Estimates, from a fitted model

# ML-estimated θ_D [kelvins]; ML-estimated melting temperature T_m [K]
Au0.26Pd0.74Te2 = 198 970
Ta2Zr = 182 2400
CeNiSi3 = 408 1600
BrF2O2Rb = 184 480
cubic TiMnSb (F-43m) = 326 1600
GdAlSe3 = 230 1400
GdOMg = 372 2000
EuTaN = 272 2200
CoSiTe = 432 1300
TiIn = 343 1600
Co2.8Bi2Rh0.7S2 = 220 1100
tetragonal Ni1.68Fe1.33P0.8415Ga0.1485 (I-4) = 387 1300
monoclinic YN2 (Cc) = 507 1800
NiVS = 406 1500
Mo4Nd2Al3Si3 = 385 1800
Ce3PtAs5 = 253 1700
GdVGe3 = 338 1500
LuSi5Co = 492 1500
Ba4Pt3Te10 = 163 1300
Sb5Tb3Ru = 231 1700
Co2MoP4 = 544 1600
Zr2Ni0.64Fe0.36 = 228 1300
Nd5Nb2Ge7 = 308 1800
CoBa = 127 900